Machine-learning estimates, not calculations

Mn5Ge3(10-10) deposited on monoclinic BiVO4(010); ML-estimated r2SCAN+rVV10 (remark: this method failed a lab check: work of separation); work per unit area to separate the interface into two free surfaces 1.21 J m-2
Li3Sb(111) deposited on Sr2NI(11-20); ML-estimated r2SCAN+rVV10; work per unit area to separate the interface into two free surfaces 0.74 J m-2
Ni3Sn4(100) deposited on CaZnF4(001); ML-estimated r2SCAN+rVV10 (remark: this method failed a lab check: work of separation); work per unit area to separate the interface into two free surfaces 0.73 J m-2
Pm-3m NiAl(110) on R-3c InF3(01-12); ML-estimated r2SCAN+rVV10 (remark: this method failed a lab check: work of separation); work per unit area to separate the interface into two free surfaces 1.1 J m-2
tetragonal MoO2(001) deposited on Tc(0001); ML-estimated r2SCAN+rVV10; work per unit area to separate the interface into two free surfaces 2.47 J m-2
UO3(100) deposited on BaZrO3(100); ML-estimated r2SCAN+rVV10; work per unit area to separate the interface into two free surfaces 1.63 J m-2
P-6m2 MoP(10-11) on Fm-3m HfC(100); ML-estimated r2SCAN+rVV10; work per unit area to separate the interface into two free surfaces 2.61 J m-2
YGe3(001) deposited on RuO2(101); ML-estimated r2SCAN+rVV10; work per unit area to separate the interface into two free surfaces 2.18 J m-2
Cmcm SrSn(001) on P63/mmc Co(10-11); ML-estimated r2SCAN+rVV10; work per unit area to separate the interface into two free surfaces 1.9 J m-2
PdCu3(110) deposited on Nb3Sn(110); ML-estimated r2SCAN+rVV10; work per unit area to separate the interface into two free surfaces 4.4 J m-2
ScPt(110) deposited on Ti2Se(100); ML-estimated r2SCAN+rVV10; work per unit area to separate the interface into two free surfaces 2.58 J m-2
Ta2C(0001) deposited on TiRe(110); ML-estimated r2SCAN+rVV10; work per unit area to separate the interface into two free surfaces 6.01 J m-2
CaTiO3(010) deposited on CaI2(0001); ML-estimated r2SCAN+rVV10; work per unit area to separate the interface into two free surfaces 0.31 J m-2
BiTaO4(010) deposited on ZnSnF6(01-12); ML-estimated r2SCAN+rVV10; work per unit area to separate the interface into two free surfaces 0.29 J m-2
MgCu2(111) deposited on cubic CdS(100); ML-estimated r2SCAN+rVV10 (remark: this method failed a lab check: work of separation); work per unit area to separate the interface into two free surfaces 1.96 J m-2
NiAl(110)/HfN(110) interface; ML-estimated r2SCAN+rVV10 (remark: this method has passed no lab check, and failed one on pairs that react); reversible work per unit area to separate the interface into two free surfaces 3.05 J m-2
Cu3Au(111) deposited on Sc2Si2O7(110); ML-estimated r2SCAN+rVV10 (remark: this method failed a lab check: work of separation); work per unit area to separate the interface into two free surfaces 0.82 J m-2
InS(100) deposited on K2Te(110); ML-estimated r2SCAN+rVV10; work per unit area to separate the interface into two free surfaces 0.42 J m-2
ScPt(110) deposited on Mo3Ge(110); ML-estimated r2SCAN+rVV10; work per unit area to separate the interface into two free surfaces 3.39 J m-2
Pm-3m TiTc(110) on Fm-3m Ir2P(110); ML-estimated r2SCAN+rVV10; work per unit area to separate the interface into two free surfaces 4.99 J m-2
I4/mmm In(001) on Pa-3 MgTe2(100); ML-estimated r2SCAN+rVV10 (remark: this method failed a lab check: work of separation); work per unit area to separate the interface into two free surfaces 0.55 J m-2
BaTe(100) deposited on hexagonal GaN(10-10); ML-estimated r2SCAN+rVV10; work per unit area to separate the interface into two free surfaces 1.39 J m-2
TiGa3(001) deposited on Ba3GeO(010); ML-estimated r2SCAN+rVV10 (remark: this method failed a lab check: work of separation); work per unit area to separate the interface into two free surfaces 1.16 J m-2
InGaSb2(001) [zincblende (100)] deposited on GaSb(110); ML-estimated r2SCAN+rVV10; work per unit area to separate the interface into two free surfaces 0.71 J m-2
HoHg(110) deposited on Ti2GaN(0001); ML-estimated r2SCAN+rVV10; work per unit area to separate the interface into two free surfaces 3.14 J m-2
AgInTe2(110) deposited on MgF2(100); ML-estimated r2SCAN+rVV10; work per unit area to separate the interface into two free surfaces 0.33 J m-2
Ag(110) deposited on YGe3(001); ML-estimated r2SCAN+rVV10; work per unit area to separate the interface into two free surfaces 1.61 J m-2
P63/mmc Zr2InN(0001) on I4/mcm TiSb2(112); ML-estimated r2SCAN+rVV10; work per unit area to separate the interface into two free surfaces 3.37 J m-2
VN(100) deposited on KCl(100); ML-estimated r2SCAN+rVV10 (remark: this method failed a lab check: work of separation); work per unit area to separate the interface into two free surfaces 0.34 J m-2
I41/amd YSi2(001) on Pm-3m NbRh3(100); ML-estimated r2SCAN+rVV10; work per unit area to separate the interface into two free surfaces 5.93 J m-2
RuB2(001) deposited on Sc2C(10-10); ML-estimated r2SCAN+rVV10; work per unit area to separate the interface into two free surfaces 3.46 J m-2
Pd(111)/MgF2(101) interface; ML-estimated r2SCAN+rVV10 (remark: this method failed a lab check: a work of adhesion's change between two substrates); reversible work per unit area to separate the interface into two free surfaces 0.61 J m-2